Task: estimate the ML model of the study of a defect (r2SCAN+rVV10, against HSE06's band edges) result for S on Cl's site in Cu2HfO2Cl4 (space group P2/c) (remark: further charges may be stable).
Answer: E_f(defect) at EF = (EV + EC)/2 for the most favorable chemical potentials 1.9 eV

Q: What does ML-r2SCAN+rVV10 with HSE06 band edges give for a cobalt atom occupying an aluminum lattice site (CoAl) in AlGaSb2 (space group No. 122) (in the growth limit that most favours this defect) (remark: further charges may be stable)?
A: The formation energy with the Fermi level at midgap is 1.4 eV.

Q: What does ML-r2SCAN with HSE06 band edges give for hydrogen at an interstitial site (H_i) in MoBaO4 (space group No. 88) (in the growth limit that most favours this defect) (remark: further charges may be stable)?
A: The formation energy with the Fermi level at midgap is 0.7 eV.

Task: estimate the ML-r2SCAN with HSE06 band edges result for a potassium atom occupying an indium lattice site (KIn) in double perovskite InBa2SbO6 (in the growth limit that most favours this defect) (remark: further charges may be stable).
Answer: formation energy with the Fermi level at midgap 3.7 eV

Q: What does ML-r2SCAN with HSE06 band edges give for a holmium atom occupying a barium lattice site (HoBa) in BaTe4O9 (space group No. 15) (in the growth limit that most favours this defect) (remark: further charges may be stable)?
A: The formation energy with the Fermi level at midgap is 1.6 eV.

Task: estimate the ML model of the study of a defect (r2SCAN, against HSE06's band edges) result for Al on Zn's site in Zn3TeS2 (space group Cc) (remark: further charges may be stable).
Answer: E_f(defect) at EF = (EV + EC)/2 for the most favorable chemical potentials 0.1 eV

Q: What does ML-r2SCAN+rVV10 with HSE06 band edges give for a tellurium atom occupying an arsenic lattice site (TeAs) in GaInAs2 (space group No. 122) (in the growth limit that most favours this defect) (remark: further charges may be stable)?
A: The formation energy with the Fermi level at midgap is 0.2 eV.

Task: estimate the ML-r2SCAN+rVV10 with HSE06 band edges result for a rubidium-site vacancy (VRb) in AgRb3Te2 (space group No. 167) (in the growth limit that most favours this defect) (remark: further charges may be stable).
Answer: formation energy with the Fermi level at midgap 1.0 eV

Q: What does ML-r2SCAN with HSE06 band edges give for S on Hf's site in Rb2Li2HfSe2S2 (space group Pnna) (in the growth that favours it most) (remark: further charges may be stable)?
A: The formation energy with the Fermi level at midgap is 1.8 eV.

Q: What does ML-r2SCAN with HSE06 band edges give for a tungsten atom occupying a tantalum lattice site (WTa) in TaCsB2O6 (space group No. 31) (in the growth limit that most favours this defect) (remark: further charges may be stable)?
A: The formation energy with the Fermi level at midgap is -0.4 eV.

Q: What does ML-r2SCAN with HSE06 band edges give for a phosphorus-site vacancy (VP) in MgKP (space group No. 129) (in the growth limit that most favours this defect) (remark: further charges may be stable)?
A: The formation energy with the Fermi level at midgap is 0.7 eV.

Q: What does ML-r2SCAN with HSE06 band edges give for a calcium atom occupying a scandium lattice site (CaSc) in Sc2S3 (space group No. 12) (in the growth limit that most favours this defect) (remark: further charges may be stable)?
A: The formation energy with the Fermi level at midgap is 0.7 eV.

Q: What does an ML model of the study of a defect (r2SCAN, against HSE06's band edges, with one trapped carrier's self-interaction removed) give for a germanium atom occupying an antimony lattice site (GeSb) in schafarzikite-type MgSb2O4 (remark: further charges may be stable)?
A: The E_f(defect) at EF = (EV + EC)/2 for the most favorable chemical potentials is 1.3 eV.

Q: What does ML-r2SCAN with HSE06 band edges give for a cobalt atom occupying a silicon lattice site (CoSi) in MgBa2Si2O7 (space group No. 113) (in the growth limit that most favours this defect) (remark: further charges may be stable)?
A: The formation energy with the Fermi level at midgap is 1.0 eV.

Q: What does ML-r2SCAN with HSE06 band edges give for a phosphorus-on-germanium antisite (PGe) in ZnGeP2 (space group No. 122) (in the growth limit that most favours this defect) (remark: further charges may be stable)?
A: The formation energy with the Fermi level at midgap is 0.8 eV.

Q: What does ML-r2SCAN+rVV10 with HSE06 band edges give for a fluorine atom occupying a sulfur lattice site (FS) in GeS2 (space group No. 14) (in the growth limit that most favours this defect) (remark: further charges may be stable)?
A: The formation energy with the Fermi level at midgap is 1.2 eV.

Task: estimate the ML-r2SCAN+rVV10 with HSE06 band edges result for a fluorine atom occupying an oxygen lattice site (FO) in Ta6O19Te2 (space group No. 176) (in the growth limit that most favours this defect) (remark: further charges may be stable).
Answer: formation energy with the Fermi level at midgap 0.0 eV

Task: estimate the ML-r2SCAN+rVV10 with HSE06 band edges result for a sulfur-on-bismuth antisite (SBi) in BiAgP2S6 (space group No. 4) (in the growth limit that most favours this defect) (remark: further charges may be stable).
Answer: formation energy with the Fermi level at midgap 0.9 eV

Task: estimate the ML-r2SCAN+rVV10 with HSE06 band edges result for a zinc-on-barium antisite (ZnBa) in Zn2BaAs2 (space group No. 70) (in the growth limit that most favours this defect) (remark: further charges may be stable).
Answer: formation energy with the Fermi level at midgap 1.3 eV

Q: What does ML-r2SCAN with HSE06 band edges give for an arsenic-on-sulfur antisite (AsS) in CuSiAsS (space group No. 9) (in the growth limit that most favours this defect) (remark: further charges may be stable)?
A: The formation energy with the Fermi level at midgap is 0.5 eV.

Task: estimate the ML model of the study of a defect (r2SCAN, against HSE06's band edges) result for interstitial Cu in GeSi7 (space group P-43m) (remark: further charges may be stable).
Answer: E_f(defect) at EF = (EV + EC)/2 for the most favorable chemical potentials 1.5 eV

Q: What does an ML model of the study of a defect (r2SCAN, against HSE06's band edges) give for an oxygen atom occupying a selenium lattice site (OSe) in CuBSe2 (space group No. 122) (remark: further charges may be stable)?
A: The E_f(defect) at EF = (EV + EC)/2 for the most favorable chemical potentials is 2.0 eV.

Q: What does ML-r2SCAN with HSE06 band edges give for a sulfur atom occupying a phosphorus lattice site (SP) in Ca3Si8P14 (space group No. 14) (in the growth limit that most favours this defect) (remark: further charges may be stable)?
A: The formation energy with the Fermi level at midgap is 1.5 eV.

Q: What does ML-r2SCAN with HSE06 band edges give for In on Fe's site in FeNbO4 (space group C2/m) (in the growth that favours it most) (remark: further charges may be stable)?
A: The formation energy with the Fermi level at midgap is 0.6 eV.

Q: What does ML-r2SCAN with HSE06 band edges give for Al on Sc's site in Sc2O3 (space group C2/m) (in the growth that favours it most) (remark: further charges may be stable)?
A: The formation energy with the Fermi level at midgap is 0.6 eV.

Task: estimate the ML-r2SCAN with HSE06 band edges result for interstitial Pd in Ag3AsS4 (space group Pmn21) (in the growth that favours it most) (remark: further charges may be stable).
Answer: formation energy with the Fermi level at midgap 1.3 eV

Q: What does ML-r2SCAN+rVV10 with HSE06 band edges give for an arsenic-site vacancy (VAs) in B24As3P (space group No. 160) (in the growth limit that most favours this defect) (remark: further charges may be stable)?
A: The formation energy with the Fermi level at midgap is 4.4 eV.

Q: What does ML-r2SCAN with HSE06 band edges give for a hafnium atom occupying a scandium lattice site (HfSc) in AlScSiO5 (space group No. 15) (in the growth limit that most favours this defect) (remark: further charges may be stable)?
A: The formation energy with the Fermi level at midgap is -0.8 eV.

Q: What does ML-r2SCAN with HSE06 band edges give for interstitial H in CaAl2O4 (space group P21/m) (in the growth that favours it most) (remark: further charges may be stable)?
A: The formation energy with the Fermi level at midgap is 2.0 eV.

Task: estimate the ML-r2SCAN with HSE06 band edges result for Mg on Gd's site in Gd3InS6 (space group R3) (in the growth that favours it most) (remark: further charges may be stable).
Answer: formation energy with the Fermi level at midgap 0.5 eV

Q: What does ML-r2SCAN with HSE06 band edges give for a calcium atom occupying a sodium lattice site (CaNa) in ZnNaPO4 (space group No. 14) (in the growth limit that most favours this defect) (remark: further charges may be stable)?
A: The formation energy with the Fermi level at midgap is 0.0 eV.

Q: What does an ML model of the study of a defect (r2SCAN, against HSE06's band edges) give for a phosphorus atom occupying an oxygen lattice site (PO) in MgO (space group No. 216) (remark: further charges may be stable)?
A: The E_f(defect) at EF = (EV + EC)/2 for the most favorable chemical potentials is 3.8 eV.